Estimates for ideal, clean interfaces

Compound; Functional; Remark; Result
Pnma TiB(210) on P63/mmc Co(10-10); ML-predicted r²SCAN+rVV10; -; work of separation per unit area 4.7 J m⁻²
ScPt(110) grown on RuB₂(110); ML-predicted r²SCAN+rVV10; -; work of separation per unit area 3.8 J m⁻²
Re(0001) grown on V₅Si₃(100); ML-predicted r²SCAN+rVV10; -; work of separation per unit area 5.1 J m⁻²
LaRh₂(110) grown on KF(100); ML-predicted r²SCAN+rVV10; this method failed a lab check: work of separation; work of separation per unit area 0.6 J m⁻²
Zr(0001) on Zr-ended CaZrO3(010) (orthorhombic perovskite structure); ML-predicted r²SCAN+rVV10; this method failed a lab check: a work of adhesion's change between two substrates; interface separation energy 2.1 J m⁻²
P63/mmc Re(10-10) on Fm-3m KH(100); ML-predicted r²SCAN+rVV10; this method failed a lab check: work of separation; work of separation per unit area 1.2 J m⁻²
Mo₂N(101) grown on Pt₂Si(100); ML-predicted r²SCAN+rVV10; -; work of separation per unit area 4.3 J m⁻²
P-3m1 Ti2O(0001) on I-42d CuBSe2(110); ML-predicted r²SCAN+rVV10; this method failed a lab check: work of separation; work of separation per unit area 2.9 J m⁻²
film of CuZn(110) on NiGe(111); ML-predicted r²SCAN+rVV10; this method has passed no lab check, and failed one on pairs that react; interface separation energy 2.3 J m⁻²
Ru(101̄0) grown on ScVO₄(101); ML-predicted r²SCAN+rVV10; this method failed a lab check: work of separation; work of separation per unit area 1.6 J m⁻²
SrGa₄(101) grown on LaP(100); ML-predicted r²SCAN+rVV10; this method failed a lab check: work of separation; work of separation per unit area 1.3 J m⁻²
Ti(0001) grown on Hf₃Si₂(100); ML-predicted r²SCAN+rVV10; -; work of separation per unit area 4.2 J m⁻²
Pm-3m ScPd3(111) on P6422 TaSi2(0001); ML-predicted r²SCAN+rVV10; -; work of separation per unit area 3.9 J m⁻²
YSe(100) grown on K₂SO₄(001); ML-predicted r²SCAN+rVV10; this method failed a lab check: work of separation; work of separation per unit area 0.4 J m⁻²
P63/mmc Nb2AlC(0001) on Pm-3n Mo3Ge(100); ML-predicted r²SCAN+rVV10; -; work of separation per unit area 4.6 J m⁻²
I4/m Ti4O5(101) on Im-3m Nb(110); ML-predicted r²SCAN+rVV10; -; work of separation per unit area 3.5 J m⁻²
VIr₃(111) grown on PdSb₂(100); ML-predicted r²SCAN+rVV10; -; work of separation per unit area 2.5 J m⁻²
P63/mmc Ti(0001) on Fm-3m Cu(100); ML-predicted r²SCAN+rVV10; -; work of separation per unit area 4.3 J m⁻²
Cu(111) grown on KHgF₃(100); ML-predicted r²SCAN+rVV10; this method failed a lab check: work of separation; work of separation per unit area 2.2 J m⁻²
Cs₂ZrCl₆(100) grown on Na₃OCl(100); ML-predicted r²SCAN+rVV10; -; work of separation per unit area 0.2 J m⁻²
TiN(100) grown on Zr₃Si(100); ML-predicted r²SCAN+rVV10; -; work of separation per unit area 2.4 J m⁻²
MgPd(110) grown on Nb₄AlC₃(0001); ML-predicted r²SCAN+rVV10; -; work of separation per unit area 3.3 J m⁻²
Cu₂CdSnTe₄(001) grown on AgLaOS(001); ML-predicted r²SCAN+rVV10; -; work of separation per unit area 0.9 J m⁻²
SrGa₄(103) grown on cubic NbN(100); ML-predicted r²SCAN+rVV10; -; work of separation per unit area 1.2 J m⁻²
Im-3m Nb(110) on Im-3m W(110); ML-predicted r²SCAN+rVV10; -; work of separation per unit area 5.5 J m⁻²
P63/mmc PtSb(10-11) on I4/mmm Bi2O2Te(101); ML-predicted r²SCAN+rVV10; this method failed a lab check: work of separation; work of separation per unit area 1.3 J m⁻²
Cu₃Sn(100) grown on InPS₄(100); ML-predicted r²SCAN+rVV10; this method failed a lab check: work of separation; work of separation per unit area 0.7 J m⁻²
PdCu₃(100) grown on Pd₇Se₄(100); ML-predicted r²SCAN+rVV10; -; work of separation per unit area 2.8 J m⁻²
CuAu(101) grown on cubic NbN(100); ML-predicted r²SCAN+rVV10; -; work of separation per unit area 1.9 J m⁻²
film of Hf(0001) on WC-terminated W₂C(110); ML-predicted r²SCAN+rVV10; this method has passed no lab check, and failed one on pairs that react; interface separation energy 5.3 J m⁻²
film of Ti(0001) on Nb₂C(0001); ML-predicted r²SCAN+rVV10; this method has passed no lab check, and failed one on pairs that react; interface separation energy 4.8 J m⁻²
Mg₃Nb₆O₁₁(112̄0) grown on InP(110); ML-predicted r²SCAN+rVV10; -; work of separation per unit area 1.5 J m⁻²